A fitted model's guesses for known or invented materials (not simulated directly)

Ca₂Hf₇O₁₆ (space group #148), point defect N_O, at the defect's most favorable μ limit; ML-r2SCAN with HSE06 band edges (remark: further charges may be stable); formation energy with Fermi level at valence band top (charge +2) -1.4 eV
Sb2Se3 (space group Pnma), Cr on Sb's site, in the growth that favours it most; ML-r2SCAN+rVV10 with HSE06 band edges (remark: further charges may be stable); formation energy with Fermi level at valence band top (charge +2) 0.8 eV
CaN₂I₂ (space group #12), point defect N_I, at the defect's most favorable μ limit; ML-r2SCAN with HSE06 band edges (remark: further charges may be stable); formation energy with Fermi level at valence band top (charge +2) 1.5 eV
In2LaN3 (space group Imm2), N on In's site, in the growth that favours it most; ML-r2SCAN with HSE06 band edges (remark: further charges may be stable); formation energy with Fermi level at valence band top (charge +2) 2.3 eV
Li₃PO₄ (space group #31), point defect N_O, at the defect's most favorable μ limit; ML-r2SCAN with HSE06 band edges (remark: further charges may be stable); formation energy with Fermi level at valence band top (charge +2) 0.2 eV
AsPS₄ (space group #2), point defect Sᵢ, at the defect's most favorable μ limit; ML-r2SCAN+rVV10 with HSE06 band edges (remark: further charges may be stable); formation energy with Fermi level at valence band top (charge +2) -0.1 eV
Sr₂GaGeP (space group #11), point defect N_P, at the defect's most favorable μ limit; ML-r2SCAN with HSE06 band edges (remark: further charges may be stable); formation energy with Fermi level at valence band top (charge +2) 1.7 eV
Ag₂Al₂TeSe₃ (space group #5), point defect V_Te, at the defect's most favorable μ limit; ML-r2SCAN+rVV10 with HSE06 band edges (remark: further charges may be stable); formation energy with Fermi level at valence band top (charge +2) 1.1 eV
GeY₂Se₄ (space group #62), point defect N_Se, at the defect's most favorable μ limit; ML-r2SCAN with HSE06 band edges (remark: further charges may be stable); formation energy with Fermi level at valence band top (charge +2) 2.5 eV
Ruddlesden–Popper Ba₃Zr₂O₇, point defect N_O, at the defect's most favorable μ limit; ML-r2SCAN with HSE06 band edges (remark: further charges may be stable); formation energy with Fermi level at valence band top (charge +2) -1.3 eV
Zn₃In₃TeP₃Se₂ (space group #5), point defect C_P, at the defect's most favorable μ limit; ML-r2SCAN with HSE06 band edges (remark: further charges may be stable); formation energy with Fermi level at valence band top (charge +2) 3.4 eV
Zr₂Cr₄Ag₂Se₁₁ (space group #96), point defect Seᵢ, at the defect's most favorable μ limit; ML-r2SCAN with HSE06 band edges (remark: further charges may be stable); formation energy with Fermi level at valence band top (charge +2) 1.1 eV
CaCu2Se2 (space group P-3m1), interstitial Se, in the growth that favours it most; ML-r2SCAN+rVV10 with HSE06 band edges (remark: further charges may be stable); formation energy with Fermi level at valence band top (charge +2) 2.9 eV
Cs₈SnSb₄ (space group #227), point defect Sn_Sb, at the defect's most favorable μ limit; ML-r2SCAN with HSE06 band edges (remark: further charges may be stable); formation energy with Fermi level at valence band top (charge +2) 0.4 eV
monoclinic CaGa₂O₄, point defect Li_Ca, at the defect's most favorable μ limit; ML-r2SCAN with HSE06 band edges (remark: further charges may be stable); formation energy with Fermi level at valence band top (charge +2) 1.4 eV
CaZn₂(AsO₄)₂ (space group #14), point defect V_As, at the defect's most favorable μ limit; ML-r2SCAN with HSE06 band edges (remark: further charges may be stable); formation energy with Fermi level at valence band top (charge +2) 2.5 eV